Compound; Theory; Remark; Young's modulus E [GPa]
melt-quenched amorphous Si44H26Zr30 (1.903 g/cm3); ML-r²SCAN+rVV10; a learned potential made the glass; 96
melt-quenched amorphous 29.5Al2O3-28.7La2O3-36.1SiO2-5.7B2O3 (mol%); ML-r²SCAN+rVV10; a learned potential made the glass; 84
amorphous Ti54Sn35W11 oxide; ML-r²SCAN+rVV10; a learned potential made the glass; 109
a-Fe54Nb12P22Zr12; ML-r2SCAN; "a learned potential made the glass; the modulus is about 15% above a fully relaxed glass's"; 142